Formula; Symmetry; Case; Method; Ionisation energy of the defect's deepest level with respect to the closer band edge [eV]
Ga1 S2; Pnnm; Ga-site Mn (Mn_Ga); ML-r²SCAN, against HSE06's band edges; 0.87
ScGa3O6; Cm; interstitial H; ML-r²SCAN, against HSE06's band edges; 0.426
C8H7N3O3S; P-1; C-site Ge (Ge_C); ML-r²SCAN, against HSE06's band edges; 1.03
Na8 O9 Pd1 Ru3 S3; I-4; S-site C (C_S); ML-r²SCAN+rVV10, against HSE06's band edges; 0.67
InAs; P63mc; interstitial H; ML-r²SCAN+rVV10, against HSE06's band edges; 0.091
Be7 N8 Ni1 Si2; P3m1; interstitial Pd atom (Pd_i); ML-r²SCAN, against HSE06's band edges; 0.91
Al2 Mg1 S2 Se1 Te1; R3m; Al-site Be (Be_Al); ML-r²SCAN+rVV10, against HSE06's band edges; 0.369
Si(CN2)2; Pn-3m; interstitial Na; ML-r²SCAN, against HSE06's band edges; 1.79
AlTaO4 (aluminum orthotantalate); C2/m; Al-site Rh (Rh_Al); ML-r²SCAN, against HSE06's band edges; 2.21
Ge1 Si1 Sn2; I-42d; interstitial H atom (H_i); ML-r²SCAN, against HSE06's band edges; 0.149
Cu2ZnSiSe2S2; C2; Co on Cu's site; ML-r²SCAN, against HSE06's band edges; 0.69
Ba3 O6 Y2; I4/mmm; interstitial H atom (H_i); ML-r²SCAN, against HSE06's band edges; 1.31
InS (indium(II) sulfide); Pnnm; In-site Eu (Eu_In); ML-r²SCAN, against HSE06's band edges; 0.80
Cd2 S3 Zn1; Imm2; Cd-site Na (Na_Cd); ML-r²SCAN, against HSE06's band edges; 0.413
Ga1 In3 Sb4; P-43m; interstitial Ni atom (Ni_i); ML-r²SCAN+rVV10, against HSE06's band edges; 0.101
Al1 Ge1 Na1 O4; Pnma; Na monovacancy (V_Na); ML-r²SCAN, against HSE06's band edges; 1.72